Surrogate-model predictions for known or invented materials (not simulated directly).

[ML-r²SCAN+D3] amorphous As28S41Se31 (remark: a learned potential made the glass): predicted band gap excluding tail states = 1.88 eV
[ML-r²SCAN+D3] amorphous Se-Ge-As-Ta (21 at.% Ge, 8 at.% As and 7 at.% Ta, balance Se) (remark: a learned potential made the glass): predicted band gap excluding tail states = 1.69 eV
[ML-DFT-HSE06] amorphous S-As-Sb (30 at.% As and 14 at.% Sb, balance S) (remark: a learned potential made the glass): predicted band gap excluding tail states = 2.45 eV
[ML-DFT-HSE06] amorphous Si84Al16 oxide (remark: a learned potential made the glass): predicted E_g including tail states = 6.16 eV
[ML-DFT-r2SCAN] amorphous lanthanum silicon yttrium oxide (La0.51Si0.44Y0.05O1.72) (remark: a learned potential made the glass): predicted E_g including tail states = 4.50 eV
[ML-DFT-r2SCAN] amorphous TeMgSrON (18.7 at.% Te, 16.2 at.% Mg, 6.6 at.% Sr, 55 at.% O and 3.5 at.% N) (remark: a learned potential made the glass): predicted E_g including tail states = 2.75 eV
[ML-DFT-HSE06] amorphous Si74La19Ta7 oxide (remark: a learned potential made the glass): predicted E_g including tail states = 5.64 eV
[ML-DFT-HSE06] amorphous Si61Ta27Y12 oxynitride with 40% N (remark: a learned potential made the glass): predicted E_g including tail states = 3.49 eV